Estimates from a network trained on simulations for real and hypothetical materials:

According to ML-r²SCAN, Cs1 P3 Sn1 Zn2 in No. 40 has a C33 of 94 GPa.

According to ML-r²SCAN, L12-ordered CoPd₃ has an electronic density of states at the Fermi level N(EF) of 0.91 per eV per atom.